Values estimated by a neural network:

* Ag2SSeSr [I4cm], F_S, in the growth that favours it most: ML-r2SCAN+rVV10 with HSE06 band edges (remark: further charges may be stable) formation energy for EF in the middle of the band gap 1.8 eV
* amorphous Hf27.7Zr2.7Si1.7Ti1.3O66.7: ML-r2SCAN with HSE06's shift (remark: a learned potential made the glass; this method failed a lab check) estimated Tauc bandgap Eg 4.7 eV
* O7Rb2Si3 [R-3m], O_i, in the growth that favours it most: ML-r2SCAN with HSE06 band edges (remark: further charges may be stable) formation energy for EF in the middle of the band gap 2.6 eV
* BrI2Rb3 [P-3m1]: ML-GW (G₀W₀@r2SCAN) estimated Eg 6.4 eV
* Cmc21 WP2(111) on Pnma MoO3(100): ML-r2SCAN+rVV10 with HSE06 band edges (remark: this method failed a lab check) n-type barrier height 0.3 eV
* 1L SnO on a CoSi2(111) electrode: ML-r2SCAN+rVV10 work of separation without relaxation 1.2 J/m2
* W6AlSi [Pm-3]: ML-r²SCAN plasma energy 5.2 eV
* AlN(000-1) covered by Au3Cu: ML-r2SCAN with HSE06 band edges (remark: this method failed a lab check) n-type barrier height 4.1 eV
* LaAl5Cu [P2/c]: ML-r²SCAN estimated Eg 0.0 eV
* crystalline TiNbN2/a-ZrO2 interface, with 2 O/nm² at the interface: ML-r²SCAN (remark: a learned potential made the glass; this method failed a lab check) WF_eff 4.2 eV
* Ga2N4W [Fddd]: ML-HSE06 electronic dielectric constant 5.8
* P-3c1 Mg4Ta2O9(0001) on Pm-3m PbTiO3(100), fit 2: ML-r2SCAN+rVV10 with HSE06 band edges valence band lineup (Mg4Ta2O9 measured from PbTiO3) -1.3 eV